{"formula": "hexagonal Mo2WTe4Po2", "sg": "P-6m2", "xc": "ML-HSE06", "estimated Eg^dir [eV]": 0.87}
{"formula": "monoclinic K4As2O7", "sg": "C2/c", "xc": "ML-r²SCANh", "estimated Eg^dir [eV]": 5.32}
{"formula": "trigonal Zn8TeSe4S3", "sg": "P3m1", "xc": "ML-r2SCAN", "estimated Eg^dir [eV]": 1.11}
{"formula": "triclinic VNb2Rb2Cl7O5", "sg": "P-1", "xc": "ML-r²SCAN+U", "estimated Eg^dir [eV]": 2.03}
{"formula": "orthorhombic SiTaAuN4", "sg": "Pnma", "xc": "ML-HSE06", "estimated Eg^dir [eV]": 1.89}
{"formula": "AgNbSiS4", "sg": "Pnma", "xc": "ML-HSE06", "estimated Eg^dir [eV]": 1.07}
{"formula": "triclinic Ca3Sr2Si2N6", "sg": "P-1", "xc": "ML-r2SCAN", "estimated Eg^dir [eV]": 2.67}
{"formula": "rhombohedral TiCoS3", "sg": "R-3", "xc": "ML-r²SCAN+rVV10", "estimated Eg^dir [eV]": 0.45}